A fitted model's guesses (not calculations)

| Compound | Space group | Theory | Result |
|---|---|---|---|
| AgNaO2Rb2 | Ibam, No. 72 | ML-r²SCAN+rVV10 | effective mass (holes) 3.23 m₀ |
| CdF6InNa | P42nm, No. 102 | ML-r2SCAN | effective mass (holes) 3.21 m₀ |
| Br7GaKP | F-43m, No. 216 | ML-r²SCAN+rVV10 | effective mass (holes) 2.70 m₀ |
| SiAs2O7 | P21 | ML-r²SCAN, averaged at 300 K, over all directions | average effective mass of holes 5.6 m₀ |
| Cu2F6Ti | P42/mnm, No. 136 | ML-r2SCAN | effective mass (holes) 9.4 m₀ |
| C2H12Br4HgN6 | C2/c, No. 15 | ML-r²SCAN+rVV10 | effective mass (holes) 4.3 m₀ |
| CaMn13O18 | P1, No. 1 | ML-r²SCAN+U | effective mass (holes) 5.5 m₀ |
| Br2CaO4SnTe | P21, No. 4 | ML-r²SCAN+rVV10 | effective mass (holes) 2.45 m₀ |
| Ge2S8SrY2 | Cc, No. 9 | ML-r2SCAN | effective mass (holes) 4.3 m₀ |
| Mg(OH)Br | P63mc | ML-r²SCAN+rVV10 | effective mass (holes) 1.97 m₀ |
| Cl12CuMg5 | C2/m, No. 12 | ML-r²SCAN+rVV10 | effective mass (holes) 10.5 m₀ |
| CsUO3F | P21/m | ML-r2SCAN | effective mass (holes) 6.5 m₀ |
| CuO18Sb3Sr2Zn3 | P-1, No. 2 | ML-r²SCAN+U | effective mass (holes) 5.1 m₀ |
| SbSmTe | Pnma, No. 62 | ML-r²SCAN+rVV10 | effective mass (holes) 0.36 m₀ |
| Fe2Ge3O8Pt | P-1, No. 2 | ML-r2SCAN | effective mass (holes) 4.9 m₀ |
| O23Rb4Si8Ta2 | P-1, No. 2 | ML-r2SCAN | effective mass (holes) 14.9 m₀ |
| Ca3O5P2Se9Te3 | C2/m, No. 12 | ML-r²SCAN+rVV10 | effective mass (holes) 0.92 m₀ |
| CaLiO4V | I-4, No. 82 | ML-r2SCAN | effective mass (holes) 6.1 m₀ |
| Ga2O15Sc3Tb5 | Pnma, No. 62 | ML-r2SCAN | effective mass (holes) 2.41 m₀ |
| Nd5O9ReS | C2, No. 5 | ML-r2SCAN | effective mass (holes) 8.6 m₀ |
| cubic F6K2Mn | - | ML-r²SCAN+U | effective mass (holes) 9.4 m₀ |
| C2H6O6Ca | P212121 | ML-r²SCAN+rVV10 | effective mass (holes) 10.7 m₀ |
| C10H8I2PtN2 | P-1, No. 2 | ML-r²SCAN+rVV10 | effective mass (holes) 4.3 m₀ |
| LuNbO8Sr4 | P-1, No. 2 | ML-r2SCAN | effective mass (holes) 5.3 m₀ |